Formula	Space group	Theory	Largest principal plasma frequency [eV]
Sr7ScZn6Pd3	No. 65	ML-r²SCAN	3.36